Machine-learning estimates, not calculations

At the ML-r2SCAN+rVV10 level, Ag(111) on a ruthenium diboride-type RuB2(210) substrate (remark: this method has passed no lab check, and failed one on pairs that react) shows an ideal work of separation of 2.45 J m⁻².